Predictions of a model fitted to DFT for real and hypothetical materials (not first-principles results).

Formula; Symmetry; System; Method; Result
SrOs2Te2; I4/mmm; -; ML-r2SCAN meta-GGA; interband ε_2 averaged over 800–2500 nm 9.4
monoclinic CuSi2O2(AsO4)2; No. 14; absolute temperature 300 K; ML-r2SCAN meta-GGA; phonon frequency at which cumulative κ_lat reaches 90% of the total 230 1/cm
monoclinic potassium sodium indium selenide KNa3In4Se6; No. 12; -; ML-r2SCAN+SOC; conduction-band spin-splitting coefficient α 0.0000 eV Å
trigonal La2Al4SnSbPd4Pt4; No. 156; -; ML-r2SCAN meta-GGA; CIE L* 75.1